Estimates from a network trained on simulations for real and hypothetical materials:

We ran ML-r²SCAN on Zr2Au (#139) and found that its K/μ is 2.57.

When K6MnCo2F13 (#225) is calculated with ML-r2SCAN+U, the K/μ is 2.14.